Throughout this document, values are a machine-learned model's estimates of what the named functional would produce, not calculations or measurements. Some random noise has been added.

Density functional theory with ML-predicted r2SCAN puts the segregation energy per atom (most stable interface position minus a position inside the semiconductor) for Mg substituting for Ge at an interface site in the Ti5Si3 (Mn5Si3 type)/Ge(110) stack (remark: an idealized interface) at -2.39 eV.
For reference, the ML-predicted r2SCAN relaxed work of adhesion for an interface holding H at 8.4 atoms per nm² between Fe(110) and Al-ended LiAlO2(101) (γ-LiAlO2 structure) (remark: not checked against measurements) is 1.1 J/m².
The short answer is that the ML-predicted HSE06 neutral-pair binding energy (positive when the pair is more stable than its separate neutral parts) for Au on the Ge sublattice and the O interstitial on neighbouring sites in SiGe (F-43m) is 0.62 eV.
Property: best-site segregation energy; system: N occupying one Si site placed at the YAu (relaxed from COD 1510318)-on-Si(110) interface (remark: an idealized interface); ML-predicted r2SCAN value: about -4.02 eV.
When Ir(111) bonded to antifluorite-type Na2O(111) with Cr at 0.33 monolayer coverage in between (remark: not checked against measurements) is treated with ML-predicted r2SCAN, the relaxed interfacial work of separation is 2.5 J/m².
The ML-predicted HSE06 value of the neutral-pair binding energy (positive when the pair is more stable than its separate neutral parts) for the first-neighbour pair formed by the S monovacancy and the Br_S substitutional defect in MoS2 (P63/mmc) is 0.8 eV.
Applied to the Pd interstitial sitting between the PtGe film and the Si(111) surface (remark: an idealized interface), ML-predicted r2SCAN gives the dopant segregation energy (best interface site relative to the semiconductor interior, negative if the interface is preferred) as -1.43 eV.
Modelling an interface between ZrNi3 and Si(001) containing an extra Au atom between lattice sites (remark: an idealized interface) with ML-predicted r2SCAN, one finds that the minimum segregation energy (interface minus semiconductor interior, at the most favourable site) is about -2.15 eV.
The entry for the C_Ge substitutional defect at the interface of Mo3Ge on Ge(111) (remark: an idealized interface) records the ML-predicted r2SCAN segregation energy (final minus initial energy as the dopant leaves the semiconductor interior for the best interface site) as -1.7 eV.
Here the neutral-state binding energy for the 1NN complex of the Br_Si substitutional defect with Li on the Si sublattice in silicon is given by ML-predicted HSE06 as 3.6 eV.
